{"compound": "non-crystalline In2O3-ZnO-Ga2O3 (33.1 mol% In2O3 and 20.8 mol% Ga2O3, balance ZnO)", "method": "ML-r2SCAN", "remark": "a learned potential made the glass", "total dielectric constant (electronic + ionic)": 14.1}
{"compound": "Ag1 Cr1 F4", "space_group": "P-62m, hexagonal", "method": "ML-r²SCAN+U and HSE06", "high-frequency dielectric constant": 2.60}
{"compound": "Cs2AuBi", "space_group": "P21/m", "method": "ML-HSE06", "high-frequency dielectric constant": 6.93}
{"compound": "Pt3Te4(0001) on a 1T'-MoTe2(001) substrate", "method": "ML-r²SCAN+rVV10", "remark": "this method failed a lab check", "ideal work of separation (W_sep) [J m⁻²]": 0.35}
{"compound": "potassium monophosphide", "space_group": "P2_12_12_1, orthorhombic", "system": "K–P antisite pair, charge: 0", "method": "ML-r2SCAN", "swap energy ΔE_swap for two nearby atoms [eV]": 2.92}
{"compound": "Ba1 Sn1 Te4 Tl2 (103)", "space_group": "P-42_1c, tetragonal", "method": "ML-r²SCAN+rVV10", "surface energy σ [J m⁻²]": 0.37}
{"compound": "Br1 Cs1 F1", "space_group": "I4/mmm, tetragonal", "method": "ML-r²SCAN+rVV10", "estimated electronic band gap [eV]": 2.82}
{"compound": "As1 Li2 S4 Tl1", "space_group": "I-42m, tetragonal", "system": "Mg dopant on a Li site (MgLi), in the growth limit that most favours this defect", "method": "ML-r²SCAN+rVV10 with HSE06 band edges", "remark": "further charges may be stable", "defect formation enthalpy with the Fermi energy at midgap [eV]": 0.54}